- C₁₈H₅₄B₂P₂Ga₄ (space group P1̄, No. 2): ML-r²SCAN+rVV10 predicted gap slope with log volume -1.82 eV
- Au₅Ag₆Mg (space group C2/m, No. 12): ML-r²SCAN reflectance (550 nm) 84.0 %
- Al₄AuNiMg₂ (space group Fdd2, No. 43): ML-r²SCAN interband ε2 (5 eV) 4.46
- Ga₂V₂Ca (space group P4/mbm, No. 127): ML-r²SCAN interband ε2 (0.5 eV) 22.9
- RuCr2B6 (space group Immm): ML-r²SCAN reflectance (550 nm) 49.8 %
- SnTlBr₂F (space group P2₁/m, No. 11): ML-r²SCAN+rVV10 distance to the next conduction band 0.30 eV
- LaSb3Te12As6S2 (space group P2/m): ML-r²SCAN+rVV10 elastic constant (C66) 23.2 GPa
- NiSrN (space group P4/mmm, No. 123): ML-r²SCAN permittivity at 633 nm (ε1) 1.6